# Machine-learning estimates for known or invented materials (not simulated directly)

We ran ML-r2SCAN meta-GGA on gadolinium orthotantalate (No. 12) and found that its mean lattice thermal conductivity with one isotope of each element at 300 K by the Boltzmann equation in r2SCAN is 5.6 W/(m K).
We ran ML-r2SCAN meta-GGA on CsN3S2O4 (No. 14) (calculated at 300 K) and found that its isotopically pure lattice thermal conductivity is 0.57 W/(m K).
We ran ML-r2SCAN meta-GGA on CdScPuO6 (No. 146) and found that its mean lattice thermal conductivity with one isotope of each element at 300 K by the Boltzmann equation in r2SCAN is 4.2 W/(m K).
We ran ML-r²SCAN+rVV10 on La3CuSiS7 (No. 65) (calculated at 300 K) and found that its isotopically pure lattice thermal conductivity is 2.90 W/(m K).
When HfCO4 (No. 4) (calculated at 300 K) is calculated with ML-r2SCAN meta-GGA, the isotopically pure lattice thermal conductivity is 3.7 W/(m K).
We ran ML-r²SCAN+rVV10 on K3SbAs2Pt (No. 7) (calculated at 300 K) and found that its isotopically pure lattice thermal conductivity is 0.54 W/(m K).
We ran ML-r2SCAN meta-GGA on Cu2Ga2Te3S (No. 5) and found that its mean lattice thermal conductivity with one isotope of each element at 300 K by the Boltzmann equation in r2SCAN is 8.0 W/(m K).
When ordered W0.125Mo0.875O3 (No. 146) (calculated at 300 K) is calculated with ML-r2SCAN meta-GGA, the isotopically pure lattice thermal conductivity is 2.72 W/(m K).
We ran ML-r²SCAN+U on MgTiV2O8 (No. 2) (calculated at 300 K) and found that its isotopically pure lattice thermal conductivity is 3.9 W/(m K).
We ran ML-r2SCAN meta-GGA on Mg4CdO5 (P4/mmm) (at 300 K) and found that its isotopically pure lattice thermal conductivity is 11.7 W/(m K).
When MgZnAl4O8 (No. 129) (calculated at 300 K) is calculated with ML-r2SCAN meta-GGA, the isotopically pure lattice thermal conductivity is 21.4 W/(m K).
When Au7P10I (No. 5) is calculated with ML-r2SCAN meta-GGA, the mean lattice thermal conductivity with one isotope of each element at 300 K by the Boltzmann equation in r2SCAN is 3.9 W/(m K).